Estimates, from a fitted model

ML-estimated modulus of compression [GPa]:
Eu8Gd3Mn3Te14S9 48
HfFe4Bi12 63
CoFeReIr 280
LaCuAl5 80
MnFeO3 180
POs2O6 200
NaP(SiO3)2 [#15] 64
Tl2ZnSb6S11 25
Ba(ReO4)2 30
Mg8Pd4B [Fd-3m] 80
Sr3NbHO6 [#167] 80
Rb2PdN2 31
B0.48EuNi0.2Pd2.8 130
Mg0.98Fe0.02CO3 110
Li2RhN3 110
NdRu2P2 110
phosphorus mononitride 59
Ti3B2Pt 220
Mo3Ge3.3Pt3.7 220
MnSi(OH)6 57
CaTi4Zn3O12 200
LiHoS2 52
CsLuTe2 30
BaBiO2Br 40
MgVAs 78
PtCu2S4 78
Zn0.95Fe0.05Se 64
Hg0.5Fe0.5Se 39
La4Tl7Ni6 72
BaSr(SiO3)2 [#15] 77
MnCr2Se4 71
Hf8N7 250